Surrogate-model predictions

Cu6Sn5(001) (C2/c) on a Nb(110) (Im-3m) substrate by ML-r²SCAN+rVV10 -> W_sep 3.1 J m⁻²
Nb3Te4(10-10) (P63/m) on a Zr3GeO8(001) (I-42m) substrate by ML-r²SCAN+rVV10 (remark: this method failed a lab check: work of separation) -> W_sep 1.2 J m⁻²
Pm-3n Nb3Au(111) on P-3m1 Sb2Te(0001) by ML-r²SCAN+rVV10 -> W_sep 2.4 J m⁻²
Y5Si3(0001) (P63/mcm) on a Sb2Te3(0001) (R-3m) substrate by ML-r²SCAN+rVV10 (remark: this method failed a lab check: work of separation) -> W_sep 2.2 J m⁻²
Pnma TlF3(010) on P42/mnm MgSb2O6(100) by ML-r²SCAN+rVV10 -> W_sep 1.7 J m⁻²
P21/m HfSe3(001) on Ibam SiS2(110) by ML-r²SCAN+rVV10 -> W_sep 0.2 J m⁻²
MnO2(100) (P42/mnm) on a CsH(100) (Fm-3m) substrate by ML-r²SCAN+rVV10 -> W_sep 0.9 J m⁻²
Hf(10-11) (P63/mmc) on a MoS2(0001) (R3m) substrate by ML-r²SCAN+rVV10 (remark: this method failed a lab check: work of separation) -> W_sep 2.6 J m⁻²
Sb(0001) deposited on B-terminated AlB2(0001) by ML-r²SCAN+rVV10 (remark: this method has passed no lab check, and failed one on pairs that react) -> W_sep 0.5 J m⁻²
CuAu(101) deposited on WSi2(110) by ML-r²SCAN+rVV10 (remark: this method has passed no lab check, and failed one on pairs that react) -> W_sep 2.9 J m⁻²
YP(100) (Fm-3m) on a Cu3Sn(001) (Pmmn) substrate by ML-r²SCAN+rVV10 -> W_sep 1 J m⁻²
MoN(11-20) (P63mc) on a TiTe2(0001) (P-3m1) substrate by ML-r²SCAN+rVV10 -> W_sep 1.3 J m⁻²
Ag(110) (Fm-3m) on a BaSrTi2O6(100) (I4mm) [perovskite (110)] substrate by ML-r²SCAN+rVV10 (remark: this method failed a lab check: work of separation) -> W_sep 0.9 J m⁻²
SrGa4(112) (I4/mmm) on a LaRh2(100) (Fd-3m) substrate by ML-r²SCAN+rVV10 -> W_sep 2.6 J m⁻²
Co(110) (Fm-3m) on a MgTe(10-10) (P63mc) substrate by ML-r²SCAN+rVV10 (remark: this method failed a lab check: work of separation) -> W_sep 1.3 J m⁻²
Al(111) deposited on Pb-terminated PbTiO3(100) by ML-r²SCAN+rVV10 (remark: this method failed a lab check: a work of adhesion's change between two substrates) -> W_sep 0.7 J m⁻²
WC(10-11) (P-6m2) on a Ni2Si(101) (Pnma) substrate by ML-r²SCAN+rVV10 -> W_sep 4.5 J m⁻²
BaSe3(100) (P-421m) on a LaCuO2(01-12) (R-3m) substrate by ML-r²SCAN+rVV10 -> W_sep 0.5 J m⁻²
Al(100) (Fm-3m) on an OsSi(110) (P213) substrate by ML-r²SCAN+rVV10 (remark: this method failed a lab check: work of separation) -> W_sep 3.3 J m⁻²
PdGe(011) (Pnma) on a MgNb2O6(100) (Pbcn) substrate by ML-r²SCAN+rVV10 (remark: this method failed a lab check: work of separation) -> W_sep 1 J m⁻²
ScRh3(100) (Pm-3m) on a NiSb2(010) (Pnnm) substrate by ML-r²SCAN+rVV10 -> W_sep 3 J m⁻²
Al3Sc(111) deposited on ε-TaN-type TaN(10−11) by ML-r²SCAN+rVV10 (remark: this method has passed no lab check, and failed one on pairs that react) -> W_sep 2.7 J m⁻²
TiO(201) (C2/m) on a LaInO3(100) (Pnma) substrate by ML-r²SCAN+rVV10 (remark: this method failed a lab check: work of separation) -> W_sep 2.5 J m⁻²
RbNdO2(0001) (R-3m) on a Bi2Te2S(0001) (R-3m) substrate by ML-r²SCAN+rVV10 -> W_sep 0.4 J m⁻²